ML estimates for possibly hypothetical materials

- Mg₂Ti₂NiGeC [#164], (101̄2)-oriented surface: an ML model of the study of adsorption in HSE06+D4 (starting from r2SCAN's structures) adsorption energy E_ads of CO calculated using HSE06 with the D4 dispersion correction -2.46 eV
- AgIn₂PN₄ [#31], (110)-oriented surface: an ML model of the study of adsorption in HSE06 (starting from r2SCAN's structures) ΔE_O* (HSE06) 2.31 eV
- Zr₆PtSn [#200], (312)-oriented surface: ML-RPBE DFT-RPBE adsorption energy E_ads of H -0.98 eV
- FeZn₃ [#221], (111)-oriented surface: ML-r2SCAN meta-GGA r2SCAN-calculated sulfur adsorption energy ΔE_S -1.49 eV
- RhPt₂Ag [#123], (221)-oriented surface: an ML model of the study of adsorption in HSE06 (starting from r2SCAN's structures) E_ads of CH₃ (HSE06) 0.58 eV
- ScSi [#62], (011)-oriented surface: an ML model of the study of adsorption in HSE06+D4 (starting from r2SCAN+rVV10's structures) adsorption energy E_ads of CO calculated using HSE06 with the D4 dispersion correction -1.44 eV
- Y₂Ru₂Si [#71], (001)-oriented surface: ML-RPBE DFT-RPBE adsorption energy E_ads of N -0.94 eV
- ordered ScGe₀.₂₅Sn₀.₇₅ [#65], (201)-oriented surface: ML-RPBE DFT-RPBE adsorption energy E_ads of S -1.81 eV
- Ni₅CuAl₆ [#65], (100)-oriented surface: ML-RPBE DFT-RPBE adsorption energy E_ads of H -0.30 eV
- Zn₃AuCd [#11], (010)-oriented surface: an ML model of the study of adsorption in HSE06 (starting from r2SCAN's structures) ΔE_H* (HSE06) 0.23 eV
- PaCoGaH [#129], (001)-oriented surface: ML-RPBE DFT-RPBE adsorption energy E_ads of H -0.15 eV
- Sm2GaSe [P63/mmc], (10-10) surface: ML-RPBE DFT-RPBE adsorption energy E_ads of N -1.14 eV